A fitted model's guesses

crystal & symmetry & system & method & remark & result \\
\hline
YZr4N6 & C2/m & neutral point defect v_Zr, Zr-rich growth conditions & ML-r²SCAN & - & defect formation enthalpy ΔHf 4.6 eV \\
a-Sn₀.₇₃Ga₀.₁₃Nb₀.₀₈Mg₀.₀₆O₁.₉₁₅ & - & - & ML-r2SCAN+rVV10 & a learned potential made the glass & energy of formation from the elements -1.9 eV atom⁻¹ \\
amorphous Ge45Sb11Si3Se41 & - & - & ML-r2SCAN with HSE06's shift & a learned potential made the glass; this method failed a lab check & estimated band gap energy by the Tauc method 0.6 eV \\
(110)-oriented MgF2 surface & Fm-3m & - & ML-r²SCAN & - & ionization potential 8.7 eV \\